Estimated by a model fitted to DFT

a film of cubic NiMnSb(100) on tetragonal MoO2(100) was studied in ML-estimated r2SCAN+rVV10, where its work of separation equals 1.75 J m-2. Within ML-estimated r2SCAN+rVV10, a film of fcc Pt(100) on hexagonal YCu5(10-10) is found to have a work of separation of 4.94 J m-2. a film of tetragonal Nb5Te4(110) on orthorhombic IrGe(011) was studied in ML-estimated r2SCAN+rVV10, where its work of separation equals 1.25 J m-2. a film of tetragonal MoSi2(001) on tetragonal HgCdTe2(112) [zincblende (110)] was studied in ML-estimated r2SCAN+rVV10 (remark: this method failed a lab check: work of separation), where its work of separation equals 0.99 J m-2. a film of cubic YbHg(110) on cubic CdF2(110) was studied in ML-estimated r2SCAN+rVV10 (remark: this method failed a lab check: work of separation), where its work of separation equals 2.23 J m-2. a film of cubic ZrMo2(110) on NaTl-type LiGa(110) was studied in ML-estimated r2SCAN+rVV10, where its work of separation equals 2.99 J m-2. a film of hexagonal CdS(10-10) on tetragonal CdAs2(100) was studied in ML-estimated r2SCAN+rVV10, where its work of separation equals 0.59 J m-2. a film of hexagonal NiAs(10-10) on tetragonal MoSi2(001) was studied in ML-estimated r2SCAN+rVV10, where its work of separation equals 1.81 J m-2. Within ML-estimated r2SCAN+rVV10, Fm-3m LiBr(100) on P-3m1 Sm2O2S(01-11) is found to have a work of separation of 0.6 J m-2. a film of monoclinic Co2Al9(001) on hexagonal Zn(0001) was studied in ML-estimated r2SCAN+rVV10, where its work of separation equals 1.97 J m-2. a film of tetragonal Ir3Si(001) on rock-salt InTe(111) was studied in ML-estimated r2SCAN+rVV10, where its work of separation equals 2.5 J m-2. Within ML-estimated r2SCAN+rVV10, a film of hexagonal Tc(0001) on tetragonal WSi2(110) is found to have a work of separation of 5.21 J m-2. P63/mmc Er(10-11) on Pm-3m MgAu(110) was studied in ML-estimated r2SCAN+rVV10, where its work of separation equals 2.31 J m-2. a film of cubic CoAl(100) on tetragonal SnO2(110) was studied in ML-estimated r2SCAN+rVV10 (remark: this method failed a lab check: work of separation), where its work of separation equals 2.87 J m-2. Within ML-estimated r2SCAN+rVV10, a film of perovskite SrBiO3(10-1) on orthorhombic BiInO3(010) is found to have a work of separation of 1.95 J m-2. a film of tetragonal WSi2(001) on trigonal SrMg2Sb2(0001) was studied in ML-estimated r2SCAN+rVV10 (remark: this method failed a lab check: work of separation), where its work of separation equals 1.26 J m-2.